Compound; Space group; System; Functional; Remark; Result
CaSiO3; P-1; C on O's site; ML-DFT-HSE06; further charges may be stable; transition level above valence band (+1/0) 2.9 eV
PbSrPdF6; Aea2; -; ML-DFT-r2SCAN; -; hole mass 7 m_e
tetragonal BaPdGe2Si(310) surface; I4mm, tetragonal; -; ML-RPBE; -; adsorption energy of Cl by RPBE -1.6 eV
a-Ge7Si35Te50Se8 (at.%); -; -; an ML model of a learned potential; -; density 4.1 g/cm³
a-TeO2–TiO2–Nb2O5–BaO (47.3 mol% TeO2, 38.7 mol% TiO2, 7.5 mol% Nb2O5, 6.5 mol% BaO); -; -; ML-r2SCAN with HSE06's shift; "a learned potential made the glass; this method failed a lab check"; estimated Tauc gap 3.7 eV
triclinic BaCrP2O7(010) surface; P-1, triclinic; from the bulk band edges; ML-DFT-HSE06; -; ionization potential 5.6 eV
amorphous Hf70Co14Zr11Nb5 oxide; -; -; ML-r2SCAN+rVV10; a learned potential made the glass; Young's modulus 140 GPa
monoclinic Ba3Sb2S7; C2/c, monoclinic; -; ML-DFT-r2SCAN; -; electronic permittivity by r2SCAN 5.4
orthorhombic iridium(IV) selenide (IrSe2); Pnnm, orthorhombic; -; ML-r2SCAN+rVV10; -; formation energy -0.3 eV per atom
monoclinic CsNbO(P2O7); P21/c, monoclinic; -; ML-DFT-r2SCAN; -; electronic permittivity 2.8
tetragonal Ca3Co4B4N3; I4/mmm, tetragonal; neutral nitrogen vacancy (VN), N-rich conditions; ML-DFT-r2SCAN; -; formation energy 2.5 eV
RuAl(110) coating on BaO-terminated BaSnO3(001); -; -; ML-r2SCAN+rVV10 with HSE06 band edges; -; electron barrier -0.4 eV
a-Al2O3 with a crystalline PdRe metal gate; -; -; ML-DFT-r2SCAN; "a learned potential made the glass; this method failed a lab check"; effective work function 4.8 eV
LaCuSe2; P21/c; Zr on La's site; ML-DFT-HSE06; further charges may be stable; transition level above valence band (+1/0) 1.4 eV
Si0.1875Ge0.8125/Si0.75Ge0.25 heterostructure on Si0.5Ge0.5(001); -; -; ML-HSE06+SOC; this method failed a lab check; electron barrier from the first layer into the second -0.4 eV
IrSn5O6; P-6; -; ML-r2SCAN+U; -; shear modulus 28 GPa
cubic Zr3Ti8Nb3C3N10; F-43m, cubic; -; ML-DFT-r2SCAN; -; formation energy -1.6 eV per atom
trigonal BaPtWO6; P312, trigonal; -; ML-DFT-r2SCAN; -; mean electron effective mass 2.6 electron masses
Si(110) on Cr2AlC(0001); -; -; ML-r2SCAN+rVV10; this method failed a lab check; work of separation 4.4 J/m²
FeCo4Ni8; I4/m; (110) surface; ML-RPBE; -; adsorption energy of H by RPBE -0.4 eV
monoclinic Nb2Mo3O14; C2/c, monoclinic; neutral oxygen vacancy (VO), O-rich conditions; ML-r2SCAN+rVV10; -; formation energy 3.1 eV
tetragonal ordered Hg0.25Mg0.75Te; P-4m2, tetragonal; tellurium-on-mercury antisite defect (TeHg); ML-DD-RSH-CAM; further charges may be stable; transition level above valence band (+1/0) 0.8 eV
a-SiO2/a-HfO2 heterostructure with a ternary oxide interlayer of 75 cation% Ti and 25 cation% Ra; -; -; ML-DFT-r2SCAN; "a learned potential made the glass; this method failed a lab check; the HfO2 is largely crystalline"; threshold shift -0.48 V
NaZrVO5; C2/m; -; ML-DFT-r2SCAN; -; estimated band gap 3.2 eV
tetragonal VPt12Zn3(110) surface; P4/mmm, tetragonal; -; ML-DFT-r2SCAN; -; work function 4.9 eV
amorphous Hf69Lu24Si7 oxide; -; -; ML-r2SCAN with HSE06's shift; "a learned potential made the glass; this method failed a lab check"; estimated Tauc gap 5.6 eV
In0.3125Ga0.6875As/In0.4375Al0.5625As on GaAs(110); -; -; ML-HSE06+SOC; this method failed a lab check; electron barrier from the first layer into the second 0.3 eV
orthorhombic AcSeS(010) surface; Pnma, orthorhombic; -; ML-DFT-r2SCAN; -; surface energy 0.6 J/m²
AgZn2InTe4; I-42m; N on Te's site; ML-r2SCAN+rVV10 with HSE06 band edges; further charges may be stable; transition level above valence band (0/-1) 0.0 eV
trigonal Sr3MnTi2O9; P-3m1, trigonal; -; ML-DFT-HSE06; -; electronic permittivity 5.5
triclinic HfSc16Ta3Si3BiB8; P-1, triclinic; -; ML-DFT-r2SCAN; -; plasma frequency 1.7 eV
PaVO5; P21/c; -; ML-DFT-r2SCAN; without LO-TO splitting; highest zone-center phonon frequency 971 cm⁻¹